The following values are all machine-learning estimates of the named functional's results, rather than calculations or measurements. Some random noise has been added.

With exchange and correlation described by ML-estimated r2SCAN, the segregation energy (minimum dopant energy over interface sites minus its energy within the semiconductor) for interstitial Mn at the amorphous Hf2La2O7/Si(001) interface (remark: an idealized interface; a learned potential made the glass) is -0.2 eV.
With ML-estimated r2SCAN, the best-site segregation energy for the F_i defect at the interface between NiSi and SiGe(001) (remark: an idealized interface) is about -0.7 eV.
The ML-estimated r2SCAN functional places the solute segregation energy (energy with the dopant at its preferred interface site less that with it in the semiconductor) for a substitutional Se atom at the Ge(110) face beneath a layer of Sc (remark: an idealized interface) at -3.3 eV.
In the case of NiSi2 on SiGe(110) with the In_Si substitutional defect at the interface (remark: an idealized interface), the interface segregation energy (referenced to the dopant inside the semiconductor, negative if the best interface site attracts it) from ML-estimated r2SCAN is about -0.83 eV.
We report the ML-estimated r2SCAN interfacial dopant segregation energy for the Hf_i defect at the amorphous Zn0.7Zr0.3O1.3/Si(001) interface (remark: an idealized interface; a learned potential made the glass) as -2.73 eV.
